Estimated by a model fitted to DFT

## praseodymium hexaboride (111) deposited on ThIr5(0001)
ML-predicted r2SCAN+rVV10 results
work of interfacial separation: 3.85 J/m²

## PdCu3(110) deposited on nickel germanide (001)
ML-predicted r2SCAN+rVV10 results
work of interfacial separation: 3.15 J/m²

## thorium mononitride (100) deposited on thorium monoselenide (100)
ML-predicted r2SCAN+rVV10 results
work of interfacial separation: 1.25 J/m²

## tungsten carbide (10-10) deposited on pentaniobium trisilicide (100)
ML-predicted r2SCAN+rVV10 results
work of interfacial separation: 4.36 J/m²

## gold(110) deposited on dicalcium aluminate (010)
ML-predicted r2SCAN+rVV10 results
remark: this method failed a lab check: work of separation
work of interfacial separation: 1.12 J/m²

## interface between Cu3Au(111) and zircon-type zirconium silicate (100)
ML-predicted r2SCAN+rVV10 results
remark: this method failed a lab check: a work of adhesion's change between two substrates
work of separation (WoS): 0.81 J/m²

## Fm-3m Rh2P(111) on Pmmn CrSBr(001)
ML-predicted r2SCAN+rVV10 results
remark: this method failed a lab check: work of separation
work of interfacial separation: 0.45 J/m²

## Im-3m Li(100) on Im-3m K(110)
ML-predicted r2SCAN+rVV10 results
work of interfacial separation: 0.4 J/m²

## Fd-3m HfMo2(100) on Fm-3m CoSi2(111)
ML-predicted r2SCAN+rVV10 results
work of interfacial separation: 4.03 J/m²

## NbRh3(100) deposited on AuZn(111)
ML-predicted r2SCAN+rVV10 results
work of interfacial separation: 3.75 J/m²

## barium fluoride (111) deposited on MgBe2N2(0001)
ML-predicted r2SCAN+rVV10 results
work of interfacial separation: 0.56 J/m²

## thorium monotelluride (110) deposited on dititanium oxide (01-11)
ML-predicted r2SCAN+rVV10 results
work of interfacial separation: 2.07 J/m²

## nickel diantimonide (110) deposited on sodium chloride (100)
ML-predicted r2SCAN+rVV10 results
remark: this method failed a lab check: work of separation
work of interfacial separation: 0.27 J/m²

## interface between silver(111) and anti-anatase-type dimolybdenum nitride (001)
ML-predicted r2SCAN+rVV10 results
remark: this method has passed no lab check, and failed one on pairs that react
work of separation (WoS): 2.26 J/m²

## tantalum trisulfide (10-2) deposited on beryllium telluride (110)
ML-predicted r2SCAN+rVV10 results
remark: this method failed a lab check: work of separation
work of interfacial separation: 0.18 J/m²

## magnesium(0001) deposited on potassium hexafluorosilicate (110)
ML-predicted r2SCAN+rVV10 results
remark: this method failed a lab check: work of separation
work of interfacial separation: 0.24 J/m²

## scandium diboride (0001) deposited on CuAu3(100)
ML-predicted r2SCAN+rVV10 results
work of interfacial separation: 3.93 J/m²

## Nb3B2(110) deposited on dimolybdenum nitride (001)
ML-predicted r2SCAN+rVV10 results
work of interfacial separation: 4.17 J/m²

## hexagonal zinc sulfide (10-10) deposited on bismuth oxysulfide (110)
ML-predicted r2SCAN+rVV10 results
work of interfacial separation: 0.65 J/m²

## gallium phosphate (0001) deposited on copper indium oxide (01-12)
ML-predicted r2SCAN+rVV10 results
work of interfacial separation: 1.32 J/m²

## Ti5Al2C3(0001) deposited on aluminum phosphide (111)A
ML-predicted r2SCAN+rVV10 results
remark: this method failed a lab check: work of separation
work of interfacial separation: 3.22 J/m²

## neodymium monotelluride (100) deposited on Ta2Te3(20-1)
ML-predicted r2SCAN+rVV10 results
work of interfacial separation: 0.75 J/m²

## trinickel phosphide (110) deposited on silver(110)
ML-predicted r2SCAN+rVV10 results
work of interfacial separation: 1.96 J/m²

## P21/m MoTe2(001) on P4/nmm ZrS(001)
ML-predicted r2SCAN+rVV10 results
work of interfacial separation: 0.46 J/m²

## gallium phosphide (100) deposited on phosphorus(010)
ML-predicted r2SCAN+rVV10 results
work of interfacial separation: 0.37 J/m²

## calcium oxide (100) deposited on potassium bromide (100)
ML-predicted r2SCAN+rVV10 results
work of interfacial separation: 0.32 J/m²

## dihafnium silicide (001) deposited on molybdenum monoboride (001)
ML-predicted r2SCAN+rVV10 results
work of interfacial separation: 4.64 J/m²

## aluminum phosphide (111)A deposited on calcium fluoride (111)
ML-predicted r2SCAN+rVV10 results
work of interfacial separation: 1.14 J/m²

## strontium orthotitanate (001) deposited on CaGe2O5(010)
ML-predicted r2SCAN+rVV10 results
work of interfacial separation: 0.61 J/m²

## lead iodide (0001) [4H polytype] deposited on calcium sulfide (100)
ML-predicted r2SCAN+rVV10 results
work of interfacial separation: 0.25 J/m²

## SRO(010) deposited on zirconium monogermanide (010)
ML-predicted r2SCAN+rVV10 results
work of interfacial separation: 3.43 J/m²

## titanium diantimonide (112) deposited on Mo2GaC(0001)
ML-predicted r2SCAN+rVV10 results
work of interfacial separation: 3.49 J/m²